{"compound": "Cu6La4MgS10", "space_group": "P-1", "method": "ML-HSE06", "estimated band gap [eV]": 2.4}
{"compound": "S4SnZn2", "space_group": "I-42m", "method": "ML-r2SCAN", "static dielectric constant": 9}
{"compound": "Zn2InSbO6", "space_group": "R3", "method": "ML-r2SCANh", "remark": "without LO-TO splitting", "highest zone-center phonon [cm-1]": 715}
{"compound": "Y4Lu3Sb3Te15", "space_group": "P-1", "method": "ML-HSE06", "electronic permittivity": 11}
{"compound": "a-GaMgOxNy (Ga:Mg = 67:33, O:N = 94:6)", "method": "ML-HSE06", "remark": "a learned potential made the glass", "estimated gap with tail states [eV]": 3.8}
{"compound": "Ba4Co3Ga5Mg2Pb10", "space_group": "I4/mmm", "method": "ML-r2SCAN", "formation energy [eV/atom]": -0.3}
{"compound": "B4C", "space_group": "Cm", "system": "nitrogen interstitial defect", "method": "an ML model of the study of a defect (r2SCAN, against HSE06's band edges)", "remark": "further charges may be stable", "defect's formation energy in mid-gap, under the growth that favours it [eV]": 5.3}
{"compound": "CuMg2O8P2", "space_group": "P-1", "system": "(011) surface", "method": "ML-r2SCAN", "surface energy [J/m2]": 0.7}
{"compound": "Ag2Ba2GeS7Sn", "space_group": "P-1", "method": "ML-r2SCAN", "remark": "without LO-TO splitting", "highest zone-center phonon [cm-1]": 408}
{"compound": "GaLi2S4Sb", "space_group": "Fmmm", "system": "(021) surface", "method": "ML-r2SCAN+D4", "surface energy [J/m2]": 0.3}
{"compound": "AgAuCuPd", "space_group": "P4mm", "system": "(100) surface", "method": "ML-RPBE", "adsorption energy of N by RPBE [eV]": 1.8}
{"compound": "MgSb6Sc5", "space_group": "C2/m", "method": "ML-HSE06", "estimated band gap [eV]": 0.0}
{"compound": "β-Ga2O3(001) contacted by PdGa", "method": "ML-r2SCAN with HSE06 band edges", "remark": "this method failed a lab check", "electron barrier [eV]": 1.1}
{"compound": "amorphous B94N6 oxide", "method": "ML-r2SCAN+rVV10", "remark": "a learned potential made the glass", "formation energy [eV/atom]": -2.5}
{"compound": "O9Sc4Sr3", "space_group": "P63/m", "method": "ML-HSE06", "formation energy [eV/atom]": -3.4}
{"compound": "Al2Ge2O8Sr", "space_group": "P21/c", "system": "vacant strontium site, growth conditions giving the lowest defect formation energy", "method": "ML-r2SCAN with HSE06 band edges", "remark": "further charges may be stable", "formation energy with Fermi level in mid gap [eV]": 3.5}